Machine-learning estimates, not calculations

With surrogate HSE06, we obtain for N on B's site next to W on B's site in h-BN (P63/mmc) (remark: shallow levels aren't counted) an E(+2/+1) - E_VBM of 1.43 eV.
Calculations on a complex of a substitutional Sc impurity and a substitutional Mg impurity in diamond (C) with surrogate HSE06 (remark: shallow levels aren't counted) yield an E(+2/+1) - E_VBM of 0.43 eV.